Surrogate-model predictions

* 4H-SiC, B on C's site next to S on Si's site: ML-estimated HSE06 (remark: shallow levels aren't counted) E(0/-1) − E_VBM 2.91 eV
* α-quartz SiO2, Ca_Si-Li_i complex: ML-HSE06 (remark: shallow levels aren't counted) transition level above valence band (+2/+1) 0.35 eV